Predictions of a model fitted to DFT for known or invented materials (not calculations).

We ran ML-r2SCAN+rVV10 on Pt(111) deposited on RhSi(001) (FeSi type) (remark: this method failed a lab check) and found that its interfacial cleavage energy is 3.8 J/m^2. When interstitial fluorine in BaPaF$_7$ (P4$_2$nm, No. 102) is calculated with ML-HSE06 (remark: further charges may be stable), the E(0/-) - E$_{VBM}$ is 1.9 eV. When I4/mmm Ca4Bi2O(001) on R-3m CaCN2(01-12) is calculated with ML-r2SCAN+rVV10 (remark: this method failed a lab check), the work of separation (WoS) is 0.6 J/m^2. We ran ML-r2SCAN+rVV10 on K$_2$LiSrBr$_5$ (Cmc2$_1$, No. 36) and found that its average electron effective mass is 0.4 m0. We ran ML-r2SCAN on KNaPbTe$_5$ (I4/mcm, No. 140) and found that its estimated band-gap energy is 0.4 eV. We ran ML-HSE06 on a nitrogen dopant on a tellurium site in MgTe$_2$O$_5$ (Pbcn, No. 60) (remark: further charges may be stable) and found that its E(0/-) - E$_{VBM}$ is 0.7 eV. When glassy B–Sc–Si–O (21 at.% B, 12 at.% Sc, 5.8 at.% Si and 61.2 at.% O) is calculated with ML-r2SCAN+rVV10 (remark: a learned potential made the glass), the modulus of elasticity in tension is 68 GPa. We ran ML-r2SCAN on glassy Hf–P–O (20.5 at.% Hf, 11 at.% P and 68.5 at.% O) (remark: a learned potential made the glass) and found that its ε(0) is 11. When the (010) facet of C$_{11}$H$_{16}$O$_3$ (C222$_1$, No. 20) is calculated with ML-r2SCAN, the r2SCAN-calculated hydrogen adsorption energy ΔE_H is 0.9 eV. We ran ML-r2SCAN on La$_3$Ni$_2$P$_2$N$_3$ (I4/mmm, No. 139) and found that its electrical resistivity at 300 K is 48 μΩ-cm. We ran ML-r2SCAN+U on Sr$_2$YNi$_2$InO$_7$ (Ima2, No. 46) and found that its hole effective mass m$_h$* is 0.9 m0. When BiGa3O6 (Pca21) is calculated with ML-r2SCAN, the clamped-ion dielectric permittivity ε(∞) is 4.4.